Machine-learning estimates, not calculations

Within ML-estimated r2SCAN+rVV10, cubic HfN(100)/anti-ThCr2Si2-type La$_{2}$BiO$_{2}$(103) is found to have a work of separation of 1.5 J/m².

cubic YH$_{2}$(111)/cubic HoTe(100) was studied in ML-estimated r2SCAN+rVV10, where its work of separation equals 1 J/m².

Within ML-estimated r2SCAN+rVV10, face-centered cubic Al(111)/cubic AlAs(100) (remark: this method failed a lab check: work of separation) is found to have a work of separation of 1.2 J/m².

Within ML-estimated r2SCAN+rVV10, face-centered cubic Al(110)/cubic BaO(100) (remark: this method failed a lab check: work of separation) is found to have a work of separation of 0.8 J/m².

cubic TiN(100)/tetragonal TaO$_{2}$(100) was studied in ML-estimated r2SCAN+rVV10, where its work of separation equals 1.6 J/m².

Within ML-estimated r2SCAN+rVV10, hexagonal Cd(0001)/hexagonal Ru(0001) is found to have a work of separation of 2.7 J/m².

Within ML-estimated r2SCAN+rVV10, tetragonal TiAlN$_{2}$(001) [rock salt (100)]/cubic AlAs(110) (remark: this method failed a lab check: work of separation) is found to have a work of separation of 1.2 J/m².

I4/mmm Ca4As2O(001) on P-421m AgYTe2(001) was studied in ML-estimated r2SCAN+rVV10, where its work of separation equals 0.5 J/m².

the Sc(0001)/HfC(110) (rock salt type) interface was studied in ML-estimated r2SCAN+rVV10 (remark: this method has passed no lab check, and failed one on pairs that react), where its work of separation equals 4.6 J/m².

Within ML-estimated r2SCAN+rVV10, Pm-3m SrMg(110) on P4/nmm ZrSiS(001) is found to have a work of separation of 1.2 J/m².

Fm-3m LaTe(100) on Fm-3m K2Se(111) was studied in ML-estimated r2SCAN+rVV10 (remark: this method failed a lab check: work of separation), where its work of separation equals 0.3 J/m².

Within ML-estimated r2SCAN+rVV10, face-centered cubic Pb(100)/trigonal HfS$_{2}$(0001) (remark: this method failed a lab check: work of separation) is found to have a work of separation of 0.4 J/m².

rhombohedral BaGeF$_{6}$(10-10)/cubic C(100) was studied in ML-estimated r2SCAN+rVV10, where its work of separation equals 0.5 J/m².

Within ML-estimated r2SCAN+rVV10, orthorhombic MoP$_{2}$(010)/tetragonal MgSiAs$_{2}$(100) (remark: this method failed a lab check: work of separation) is found to have a work of separation of 1.1 J/m².

Within ML-estimated r2SCAN+rVV10, hexagonal LaZn$_{5}$(0001)/face-centered cubic Al(111) is found to have a work of separation of 2.4 J/m².

Pnma ZrPtGe(001) on P6322 Ni3N(0001) was studied in ML-estimated r2SCAN+rVV10, where its work of separation equals 4 J/m².

hexagonal Hf(0001)/tetragonal Hf$_{3}$Te$_{2}$(001) was studied in ML-estimated r2SCAN+rVV10, where its work of separation equals 1.7 J/m².

Within ML-estimated r2SCAN+rVV10, monoclinic Ti$_{8}$Se$_{3}$(001)/orthorhombic Sc$_{2}$Se$_{3}$(001) (remark: this method failed a lab check: work of separation) is found to have a work of separation of 1.4 J/m².

Within ML-estimated r2SCAN+rVV10, cubic Fe$_{3}$O$_{4}$(110)/hexagonal Mg(0001) is found to have a work of separation of 1.5 J/m².

the Pd(111)/YSi(010) (CrB type) interface was studied in ML-estimated r2SCAN+rVV10 (remark: this method has passed no lab check, and failed one on pairs that react), where its work of separation equals 3.6 J/m².

cubic Nb$_{3}$Pt(110)/bixbyite Ho$_{2}$O$_{3}$(110) was studied in ML-estimated r2SCAN+rVV10 (remark: this method failed a lab check: work of separation), where its work of separation equals 2.5 J/m².

Within ML-estimated r2SCAN+rVV10, Pmc21 ScAlN2(010) [wurtzite (10-10)] on P4mm BaTiO3(110) is found to have a work of separation of 1.7 J/m².

Within ML-estimated r2SCAN+rVV10, cubic Mo$_{3}$Ge(100)/cubic Ge(111) (remark: this method failed a lab check: work of separation) is found to have a work of separation of 3.1 J/m².

Within ML-estimated r2SCAN+rVV10, rhombohedral perovskite LaCuO$_{3}$(11-20)/cubic PbTiO$_{3}$(110) (remark: this method failed a lab check: work of separation) is found to have a work of separation of 2.8 J/m².